Surrogate-model predictions

HfZrO4 (Pc, no. 7), F_O-C_i pair, an ordered alloy
functional: ML-predicted HSE06
association energy (energy cost of separating the pair) for (F_O-C_i)²⁺ formed from F_O⁺ + C_i⁺: -0.03 eV

sapphire (Al2O3), C_Al-Na_i pair
functional: ML-estimated HSE06
association energy (energy cost of separating the pair) for neutral pair from neutral constituents: 4.52 eV

w-AlN, Mg_Al-W_Al pair
functional: estimated HSE06
association energy (energy cost of separating the pair) for (Mg_Al-W_Al)⁻ formed from Mg_Al⁻ + W_Al⁰: 0.11 eV

C (Fd-3m, no. 227), Ti_C-Fe_i pair
functional: ML-estimated HSE06
association energy (energy cost of separating the pair) for E_F = E_v + E_g/2: 0.96 eV

m-HfO2, Si_O-Ta_Hf pair
functional: ML-predicted HSE06
association energy (energy cost of separating the pair) for (Si_O-Ta_Hf)³⁺ formed from Si_O²⁺ + Ta_Hf⁺: 0.14 eV

zincite (ZnO), Cu_Zn-N_i pair
functional: estimated HSE06
remark: shallow levels aren't counted
trap level E_t − E_v (0/-): 1.92 eV

BAs (F-43m), Ru migration by the interstitial mechanism, zinc-blende, charge 0
functional: estimated HSE06
migration barrier: 1.95 eV

β-Ga2O3, Mo_Ga-Cu_i pair
functional: ML-HSE06
association energy (energy cost of separating the pair) for (Mo_Ga-Cu_i)⁴⁺ formed from Mo_Ga²⁺ + Cu_i²⁺: -1.16 eV

CaF2 (Fm-3m), Br migration by the interstitial mechanism, fluorite-type, charge +1
functional: estimated r2SCAN
migration barrier: 1.3 eV

β-SiC, Te_Si-Co_i pair
functional: estimated HSE06
remark: shallow levels aren't counted
trap level E_t − E_v (2+/+): 1.93 eV

monoclinic ZrO2 (P21/c, no. 14), Sr_Zr-O_i pair
functional: ML-predicted HSE06
association energy (energy cost of separating the pair) for (Sr_Zr-O_i)²⁻ formed from Sr_Zr²⁻ + O_i⁰: 0.62 eV

c-Si, S_Si-Mn_i pair
functional: surrogate HSE06
association energy (energy cost of separating the pair) for (S_Si-Mn_i)⁰ formed from S_Si⁰ + Mn_i⁰: 1.5 eV